ML-r2SCAN meta-GGA gives rhombohedral Os₇ScHo₂B₂ (R3m, rhombohedral) an unscreened plasma frequency of 2.61 eV.
ML-HSE06+SOC gives In0.25Ga0.75As0.25Sb0.75/MgSe0.25Te0.75 on InP(001) (remark: this method failed a lab check) a CBO (MgSe₀.₂₅Te₀.₇₅ − In₀.₂₅Ga₀.₇₅As₀.₂₅Sb₀.₇₅) of 0.65 eV.